Estimates from a network trained on simulations (not calculations)

A neutral platinum vacancy in WMo2Pt3Pd3 in Pbcm, no. 57 (Pt-rich conditions) was studied in ML-r²SCAN, where its defect formation enthalpy ΔH_f equals 2.5 eV.
Within an ML model of a dielectric-dependent hybrid + spin-orbit coupling, the CaTiO3/SrSnO3 heterojunction, coherently strained to (001)-oriented SrHf0.5Ti0.5O3 (remark: this method failed a lab check) is found to have a CBM of SrSnO3 relative to CaTiO3 of -0.1 eV.
Within ML-r²SCAN, a CuSe2 contact to diamond(100) is found to have an interface energy of 3.9 J m⁻².
Li2ZnSn2S6 in R3m, no. 160 was studied in ML-r²SCAN and r²SCAN+rVV10, where its static dielectric constant κ equals 13.
Within ML-r²SCAN+rVV10 with HSE06 band edges, sulfur on the cadmium site in ordered Ba0.125Sr0.875Zn0.125Cd0.875Se0.25S1.75 in I-4, no. 82 (remark: further charges may be stable) is found to have an E(1-/0) - E_VBM of 1.6 eV.
TaPt2 on GaN(000-1) was studied in ML-r²SCAN with HSE06 band edges (remark: this method failed a lab check), where its Schottky barrier height for electrons equals 1.3 eV.
RuGe(100) on top of SrIn2P2(10-10) was studied in ML-r²SCAN+rVV10 with HSE06 band edges, where its VBM of RuGe relative to SrIn2P2 equals -0.6 eV.
Bismuth on the barium site in BaBi2B4O10 in P21/c, no. 14 was studied in ML-r²SCAN with HSE06 band edges (remark: further charges may be stable), where its E(0/1+) - E_VBM equals 3.0 eV.
A dilute Pd solute in Rh in Fm-3m was studied in ML-r²SCAN, where its solution energy relative to the elemental solute equals 0.3 eV.
Within ML-r²SCAN+rVV10, a (1110) slab of ordered Mg0.4Cd0.6Te0.2Se0.8 in I-4m2, no. 119 (from the bulk band edges) is found to have an E_vac − E_VBM of 5.7 eV.
Within ML-r²SCAN, ScAl35N36 in P3m1, no. 156 is found to have a bulk modulus B_0 of 209 GPa.
Within ML-r²SCAN+rVV10, bilayer Cd2Au2S5 (remark: this method failed a lab check) is found to have a W_sep of 0.36 J m⁻².
Within ML-HSE06, Ag8Sr8Zn8Sn7WTe32 in I-4, no. 82 is found to have a predicted E_g of 0.6 eV.
Within ML-r²SCAN with HSE06 band edges, strontium-site samarium in BaSr2F6 in I4/mmm, no. 139 (remark: further charges may be stable; 4f levels left out) is found to have an E(1-/0) - E_VBM of 8.6 eV.
Co0.84Fe0.02B0.14 metallic glass was studied in ML-r²SCAN (remark: a learned potential made the glass; the modulus is about 15% above a fully relaxed glass's), where its elastic modulus (E) equals 166 GPa.
Within ML-HSE06 + spin-orbit coupling, the GaAs0.1875Sb0.8125/GaSb heterojunction, coherently strained to (001)-oriented In0.375Al0.625As (remark: this method failed a lab check) is found to have a CBM of GaSb relative to GaAs0.1875Sb0.8125 of 0.1 eV.
A neutral hafnium vacancy in Ni2HfSn in Fm-3m, no. 225 (Hf-rich conditions) was studied in ML-r²SCAN, where its defect formation enthalpy ΔH_f equals 2.0 eV.
Within ML-HSE06 + spin-orbit coupling, the AlAs0.3125Sb0.6875/In0.3125Al0.25Ga0.4375As heterojunction, coherently strained to (110)-oriented In0.5Al0.5As (remark: this method failed a lab check) is found to have a VBM of AlAs0.3125Sb0.6875 relative to In0.3125Al0.25Ga0.4375As of 0.3 eV.
Within ML-r²SCAN+U, CaMnSO6 in P-31c, no. 163 (remark: without LO-TO splitting) is found to have a highest optical phonon frequency at Γ of 869 cm-1.
hexagonal GdH3 in P-3c1, no. 165 was studied in ML-r²SCAN, where its G equals 55 GPa.
Within ML-r²SCAN with hybrid band edges, amorphous NdScO3 in contact with GaN (remark: a learned potential made the glass; this method failed a lab check; 4f levels left out) is found to have a conduction-band offset ΔE_c (NdScO3 relative to GaN) of 1.6 eV.
K2Se3(010) on top of ZnTe(100) was studied in ML-r²SCAN+rVV10 with HSE06 band edges, where its VBM of K2Se3 relative to ZnTe equals -0.8 eV.
Within ML-r²SCAN, a (011) slab of LaAlO4 in Cmcm, no. 63 is found to have an E_vac − E_VBM of 5.7 eV.
amorphous Ga19Ge6Se47S28 was studied in ML-r²SCAN with HSE06's shift (remark: a learned potential made the glass; this method failed a lab check), where its predicted Tauc gap equals 1.6 eV.
Within ML-HSE06 + spin-orbit coupling, the AlAs0.4375P0.5625/ZnSe0.875Te0.125 heterojunction, coherently strained to (001)-oriented GaAs (remark: this method failed a lab check) is found to have a CBM of ZnSe0.875Te0.125 relative to AlAs0.4375P0.5625 of 0.2 eV.
a film of WC(10-10) on AgScSe2(10-12), lattice match 3 was studied in ML-r²SCAN+rVV10 with HSE06 band edges (remark: this method failed a lab check), where its Schottky barrier height for electrons equals 0.7 eV.
Ca6IrRu2Pt3 in Amm2, no. 38 was studied in ML-r²SCAN, where its bulk modulus B_0 equals 71 GPa.
Within ML-r²SCAN with HSE06 band edges, an iron self-interstitial in MgFe2O4 in P63, no. 173 (remark: further charges may be stable) is found to have an E(0/1+) - E_VBM of 3.2 eV.
Ag with Y in solid solution (650 K) was studied in ML-r²SCAN, where its grain boundary segregation free energy equals -0.4 eV.
Within ML-r²SCAN+rVV10, C8H17NSSi in P-1, no. 2 is found to have a conduction-band effective mass of 4 m_0.
Within ML-r²SCAN+rVV10, a-Ti0.44Si0.44Y0.12O1.94 (remark: a learned potential made the glass) is found to have an energy of formation of -3.2 eV per atom.
Within ML-r²SCAN with HSE06 band edges, Ru2P on ZnO(0001) (remark: this method failed a lab check) is found to have a Schottky barrier height for electrons of -0.2 eV.